Estimated by a model fitted to DFT

With estimated hybrid DFT (HSE06), we obtain for the As_Al–Ge_Al pair in wurtzite AlN (P6_3mc, #186) a pairing energy for (As_Al-Ge_Al)⁻ formed from As_Al⁰ + Ge_Al⁻ (energy released on pairing) of 0.93 eV.

With surrogate hybrid DFT (HSE06), we obtain for the Hf_Ga–Cu_i pair in wurtzite GaN a pairing energy for EF at midgap (energy released on pairing) of -0.22 eV.

With ML-estimated hybrid DFT (HSE06), we obtain for Cl on As's site next to Cu on Ga's site in zinc-blende GaAs (F-43m) a pairing energy for neutral defects (energy released on pairing) of 3.15 eV.

With ML-predicted hybrid DFT (HSE06), we obtain for the Se_O–Li_i pair in monoclinic Ga2O3 a pairing energy for (Se_O-Li_i)³⁺ formed from Se_O²⁺ + Li_i⁺ (energy released on pairing) of -0.45 eV.

With surrogate hybrid DFT (HSE06), we obtain for the Ba_In–Mo_In pair in zinc-blende InP a pairing energy for (Ba_In-Mo_In)⁰ formed from Ba_In⁻ + Mo_In⁺ (energy released on pairing) of 0.53 eV.

Calculations on the Sb_Sn–Si_Sn pair in rutile SnO2 with ML-hybrid DFT (HSE06) yield a pairing energy for (Sb_Sn-Si_Sn)²⁺ formed from Sb_Sn⁺ + Si_Sn⁺ (energy released on pairing) of -0.21 eV.

Calculations on the Cl_C–O_C pair in 4H-SiC (P6_3mc, #186) with surrogate hybrid DFT (HSE06) yield a pairing energy for (Cl_C-O_C)²⁺ formed from Cl_C⁺ + O_C⁺ (energy released on pairing) of 1.03 eV.

Calculations on the Ga_Si–Se_Si pair in c-Si with ML-predicted hybrid DFT (HSE06) yield a pairing energy for (Ga_Si-Se_Si)⁰ formed from Ga_Si⁻ + Se_Si⁺ (energy released on pairing) of 0.99 eV.